Wherever a method is named below, the value is a machine-learned estimate of what it would give, not a calculation or measurement. Some random noise has been added.

The predicted stepwise interstitial binding energy for the defect in Ge made by adding one Nb atom in an interstitial position to a vacancy with four Te on neighbouring lattice sites (remark: all defects neutral), using ML-HSE06, is about 1.2 eV.
For an extra Al atom between lattice sites at the junction of a-CaO and Si(100) (remark: an idealized interface; a learned potential made the glass), the interfacial dopant segregation energy at the ML-r2SCAN level of theory is -0.4 eV.
Within ML-r2SCAN, the relaxed separation work (lower of the values for leaving the impurity on the film or on the substrate) for the Pb(111)/Zr-ended Zr2SnC(0001) interface with Cl at 13.1 atoms per nm² (remark: not checked against measurements) comes to 0.6 J/m².
Estimated interface segregation energy (referenced to the dopant inside the semiconductor, negative if the best interface site attracts it) for one Al atom in an interstitial position at the LaPd3/SiGe(100) interface (remark: an idealized interface) (ML-r2SCAN): -3.5 eV.
As for a Co-on-Hf substitution paired with a S-on-O substitution in monoclinic HfO₂, the association energy (> 0 is attractive) for neutral pair from neutral constituents with ML-HSE06 comes out at 2.22 eV.
The table lists the ML-r2SCAN interfacial segregation energy for the TiSi/SiGe(110) interface with one Fe atom in an interstitial position (remark: an idealized interface) as about -3.5 eV.
The predicted interface segregation energy for Ga at a site normally held by Si at the boundary between Si(100) and a film of a-Al2O3 (remark: an idealized interface; a learned potential made the glass), using ML-r2SCAN, is about -0.23 eV.
ML-HSE06 association energy for neutral defects (positive = bound) for Ga on Si's site next to Re on Si's site in diamond cubic Si (Fd-3m): about 0.3 eV.
